# A fitted model's guesses for known or invented materials

We ran ML-r²SCAN+rVV10 shifted to the HSE06 gap on AgInS3 [No. 148] and found that its birefringence value (Δn) at λ = 589 nm is 0.34.
We ran ML-r²SCAN+rVV10 shifted to the HSE06 gap on Tl3Bi2LuTe6 [No. 12] and found that its birefringence value (Δn) at λ = 589 nm is 0.36.